Rough figures, taken from calculations and perturbed at random

* zircon, ZrSiO4, N on O's site next to N on O's site: approximate HSE06 binding energy for E_F pinned at mid-gap 0.13 eV
* bixbyite In2O3, C on the O sublattice with substitutional Ge on the In site as its nearest neighbour: approximate HSE06 (remark: at or just beyond a band edge in HSE06) transition level above valence band (+3/0) 2.76 eV